Estimated by a model fitted to DFT

When Ag(111) on top of Al$_2$O$_3$(11$\bar{2}$0) (corundum structure) is calculated with surrogate r²SCAN+rVV10 (remark: this method failed a lab check: a work of adhesion's change between two substrates), the work of separation is 0.74 J/m².
We ran surrogate r²SCAN+rVV10 on a monoclinic Ni$_3$Sn$_4$(100)/orthorhombic V$_3$B$_4$(001) junction and found that its work of separation is 3.98 J/m².
We ran surrogate r²SCAN+rVV10 on I4/mmm ZrH2(112) on Cmc21 WP2(021) and found that its work of separation is 2.68 J/m².
When an orthorhombic Pd$_2$B(010)/orthorhombic TlAgTe(100) junction is calculated with surrogate r²SCAN+rVV10 (remark: this method failed a lab check: work of separation), the work of separation is 1.4 J/m².